{"compound": "TcRb₂I₆", "space_group": "C2/m", "method": "ML-r²SCAN+rVV10", "CBM effective mass [m0]": 2.17}
{"compound": "CdBeS2", "space_group": "Pna21", "method": "ML-r2SCAN", "CBM effective mass [m0]": 0.274}
{"compound": "CaZnCoF6", "space_group": "P-31c", "method": "ML-r²SCAN+U", "CBM effective mass [m0]": 30}
{"compound": "Pb₃Li₁₄K₂O₁₄", "space_group": "P-1", "method": "ML-r2SCAN", "CBM effective mass [m0]": 0.59}